Estimates, from a fitted model

Columns: ML-estimated band gap E_g [eV]; ML-estimated formation energy [eV/atom]
KTmZn2Cd4S8 | 2.64, -1.12
Na2In2TiS6 | 2.16, -1.13
GeSSe₆Si₂Zn | 2.39, -0.56
La₀.₆₄In₀.₁₃Ga₀.₁₆₁Al₀.₀₆₉N | 2.19, -1.26
LiLaSnSe₄ (P2₁/c, no. 14) | 1.74, -1.32
CsCr₃P₂S₁₀ | 1.55, -0.79
ErTe₂InS₈ | 1.78, -0.62
Ga2Re3Se6 | 0.88, -0.49
Nd₀.₄₅Cd₀.₄Sb₀.₆Te₀.₅₅ | 0.53, -0.94
S₀.₇₂Se₀.₂₈ | 2.30, 0.01
Zr₀.₀₄Ti₀.₉₆Se₂ | 0.07, -1.23
AlH₁₆Au₅N₂O₁₄ | 3.02, -0.72
Tb0.75Er0.25MnAsO | 0.85, -2.05
ordered Sr₁.₅Ca₀.₅SiS₄ | 3.68, -1.82
KLi₀.₉Cu₀.₁S | 2.98, -1.35
FeAgS | 0.80, -0.28
YCrSbO₄Cl | 2.04, -2.47
Ca₂FeInO₅ | 2.23, -2.49
SrCd0.8Zn0.2SiS4 | 3.64, -1.34
MgAgAsSe3 | 1.64, -0.54
Y₂.₉₆Nd₀.₀₄Ga₅O₁₂ | 4.98, -2.94
K₂CeAg₃Te₃.₈₄O₀.₁₆ | 1.09, -0.94
KCdAs | 0.43, -0.50
Pnma Sr0.15Ba1.85Ir3Se5O18 | 2.12, -1.36
Cl₃O₆Sc₃W | 3.83, -2.96
CsNb₀.₉₅Ta₀.₀₅WO₆ | 3.41, -2.54
RbScTe₂ | 1.70, -1.43
Mg₂Bi₂Te₅ | 0.51, -0.50
NH₄FeCl₃ | 3.48, -0.81
Ge0.95Si0.05O2 | 4.98, -2.00
Rb₂NaBiCl₆ | 3.19, -1.73
P21/c Sb2H18C6IN | 3.16, -0.07